Approximate values from a learned model for possibly hypothetical materials (not first-principles results).

Calculations on the (201) surface plane of Cu4Te5Se (No. 59) with ML-r²SCAN yield a surface energy of 0.24 J m⁻².
With ML-r2SCAN+rVV10, we obtain for SnSiS4 (No. 112) a hole effective mass of 1.58 m₀.
With ML-r2SCAN+rVV10, we obtain for the CuAu(101)–LaScO3(100) interface (remark: this method failed a lab check) a work of separation (WoS) of 1.10 J m⁻².
Calculations on the (10-1) surface plane of MgSc2NbN4 (No. 10) with ML-r2SCAN+rVV10 yield a WF of 2.59 eV.
With ML-HSE06, we obtain for SrLaScZrO6 (No. 6) a predicted band-gap energy of 5.67 eV.
Calculations on Si7Ni2Pd8Rh (No. 65) with ML-r²SCAN yield a bare plasma frequency ω_pl of 3.75 eV.
With ML-r²SCAN, we obtain for BaSn2Br6 (No. 162) a formation energy per atom of -1.33 eV per atom.
Calculations on the Zn0.5625Cd0.25Mg0.1875Te/ZnTe heterojunction on GaSb(001) with ML-HSE06 + spin-orbit coupling (remark: this method failed a lab check) yield a valence band lineup (first layer measured from the second layer) of -0.07 eV.
With ML-r2SCAN+rVV10, we obtain for a tetragonal NbP(001)/orthorhombic BaMgF4(010) junction (remark: this method failed a lab check) a work of interfacial separation of 0.80 J m⁻².
Calculations on a-K10Nb26Pd6Ta58 with ML-r²SCAN (remark: a learned potential made the glass) yield a dens. of 11.56 g/cm³.
With ML-r2SCAN+rVV10, we obtain for Sr2Ca2SbAsO (No. 107) (remark: without LO-TO splitting) a highest optical phonon frequency at Γ of 337 cm⁻¹.
Calculations on GaSb/In0.1875Al0.375Ga0.4375As on In0.277Al0.723As(110) with ML-HSE06 + spin-orbit coupling (remark: this method failed a lab check) yield a valence band lineup (first layer measured from the second layer) of 1.22 eV.
With ML-r2SCAN with HSE06's shift, we obtain for amorphous P47Hf43Ca10 oxide (remark: a learned potential made the glass; this method failed a lab check) a predicted optical band gap (Tauc) of 6.29 eV.
With ML-r²SCAN, we obtain for La3ZrH4S2 (No. 156) a resistivity ρ at 300 K of 53 μΩ·cm.
With ML-HSE06, we obtain for the (101) surface plane of BaIrO4 (No. 6) (from the bulk band edges) an IP of 5.96 eV.
With ML-r²SCAN, we obtain for the (21-31) surface plane of YV6Sn6 (No. 191) a WF of 4.28 eV.